According to ML-r2SCAN meta-GGA, the IrO2/Ge(110) interface has an interfacial energy γ of -2.08 J/m². According to ML-r2SCAN meta-GGA, Sc3Co2 [P-3m1] has an E_f of -0.12 eV atom⁻¹. At the ML-r²SCANh level, Be8Pb8Si16BiAs31 [P1, triclinic] shows an E_f of -0.15 eV atom⁻¹. According to ML-r²SCAN+rVV10, 2L-AlSnTe (remark: this method failed a lab check) has an energy per unit area required to separate the layers of 0.234 J/m². According to ML-r²SCAN with HSE06's shift, melt-quenched amorphous Hf-Ti-Al-Si-O (cation ratio Hf:Ti:Al:Si = 76:11:9:4) (remark: a learned potential made the glass; this method failed a lab check) has a predicted band gap energy by the Tauc method of 4.37 eV. According to ML-r2SCAN meta-GGA, a (0 1 0)-oriented surface of Zn3Ir2Mn [Cmmm, orthorhombic] has a work function Φ of 4.47 eV. At the ML model of the study of a defect (r²SCAN, against HSE06's band edges) level, a H interstitial defect (H_i) in BiSnCs5P2 [P21/c, monoclinic] (remark: further charges may be stable) shows an E_form (mid-gap Fermi level, growth conditions favoring the defect) of 0.80 eV. According to ML-RPBE, a (0 0 1)-oriented surface of ScBi3Ir2 [P21, monoclinic] has a RPBE adsorption energy of H of -0.24 eV. At the ML-r²SCAN+rVV10 level, melt-quenched amorphous Si-Sb-Te (26 at.% Sb and 25 at.% Te, balance Si) (remark: a learned potential made the glass) shows a density of 4.51 g cm⁻³. According to ML-r²SCAN+rVV10, SrAs3O5 [Cmcm, orthorhombic] has a modulus of rigidity of 22.1 GPa. At the ML-r2SCAN meta-GGA level, MgSr3GeN4 [Pnna, orthorhombic] shows a lattice contribution to the thermal conductivity at 300 K (directional average, single isotope per element, r2SCAN + BTE) of 3.8 W/m·K. According to ML-r2SCAN meta-GGA, the Ru(V) alloy at 600 K has a ΔG_seg at grain boundaries of -0.18 eV.